Estimated by a model fitted to DFT

| Formula | Theory | Remark | Work of separation [J/m²] |
|---|---|---|---|
| P63/mmc Ti2AlC(0001) on Im-3m W(100) | ML-r2SCAN+rVV10 | - | 4.76 |
| wurtzite CuI(11-20) on cubic CdSe(110) | ML-r2SCAN+rVV10 | - | 0.23 |
| RuO2(101) on Ni(110) | ML-r2SCAN+rVV10 | - | 2.56 |
| YGe3(010) on YbPd(111) | ML-r2SCAN+rVV10 | - | 2.78 |
| BaMg2As2(10-11) on Y3GaO6(110) | ML-r2SCAN+rVV10 | - | 1 |
| Nb2Se9(001) on NaInSe2(10-14) | ML-r2SCAN+rVV10 | - | 0.34 |
| Mo3B2(201) on WSe2(0001) | ML-r2SCAN+rVV10 | this method failed a lab check: work of separation | 0.86 |
| TiN(001) on CeO2(111) (fluorite structure) | ML-r2SCAN+rVV10 | this method failed a lab check: a work of adhesion's change between two substrates | 1.61 |
| film of Mo(110) on B-terminated ScB2(0001) | ML-r2SCAN+rVV10 | this method has passed no lab check, and failed one on pairs that react | 6.11 |
| Ni2In3(01-11) on YH2(111) | ML-r2SCAN+rVV10 | - | 1.51 |
| Zr9S2(001) on TiAl(001) | ML-r2SCAN+rVV10 | - | 3.89 |
| FePt(101) on Zr(10-10) | ML-r2SCAN+rVV10 | - | 4.15 |